Learned estimates of DFT results for real and hypothetical materials (not calculations)

Q: What does ML-DFT-r2SCAN give for a (10-11)-oriented surface of CCa2Ge in P6_3/mmc, hexagonal?
A: The workfunction is 2.70 eV.

Q: What does ML-DFT-PBEsol give for a (001)-oriented surface of As2Si4V3 in I4/mmm, tetragonal?
A: The workfunction is 5.06 eV.